Output of a DFT surrogate for possibly hypothetical materials (not calculations):

With ML-r2SCAN+SOC, we obtain for Tl2ThI2Cl4 in P3121 a valence-band spin splitting of 4.57 meV. With ML-r2SCAN+SOC, we obtain for RbNa2PS4 in P-421c a valence-band spin splitting of 0.01 meV. With ML-r2SCAN+SOC, we obtain for Li₃AgS₂ in #115 a valence-band spin splitting of 0.02 meV. Calculations on LaBiO3 in R3c with ML-r2SCAN+SOC yield a valence-band spin splitting of 20.17 meV. Calculations on YBi₇Ti₆O₂₄ in #1 with ML-r2SCAN+SOC yield a valence-band spin splitting of 4.30 meV. Calculations on C₁₆H₁₅PO₃S₂ in #2 with ML-r2SCAN+SOC yield a valence-band spin splitting of 0.00 meV. Calculations on C8H8Cu2Mo4I4Se13 in P-1 with ML-r2SCAN+SOC yield a valence-band spin splitting of 0.00 meV. Calculations on Cs₂Li₂TiSe₄ in #132 with ML-r2SCAN+SOC yield a valence-band spin splitting of 0.00 meV. Calculations on Y₃AuS₆ in #2 with ML-r2SCAN+SOC yield a valence-band spin splitting of 0.00 meV. Calculations on Bi₂SeS₂ in #14 with ML-r2SCAN+SOC yield a valence-band spin splitting of 0.00 meV. Calculations on GeS in #63 with ML-r2SCAN+SOC yield a valence-band spin splitting of 0.00 meV. With ML-r2SCAN+SOC, we obtain for CsMoO₃(IO₃) in #33 a valence-band spin splitting of 2.03 meV. Calculations on KCs₂InF₆ in #146 with ML-r2SCAN+SOC yield a valence-band spin splitting of 5.30 meV. Calculations on YMgTiGaN₄ in #121 with ML-r2SCAN+SOC yield a valence-band spin splitting of 0.25 meV. With ML-r2SCAN+SOC, we obtain for Na₄CoCl₆ in #187 a valence-band spin splitting of 0.01 meV. With ML-r2SCAN+SOC, we obtain for BaAc₂H₆S in #4 a valence-band spin splitting of 4.74 meV.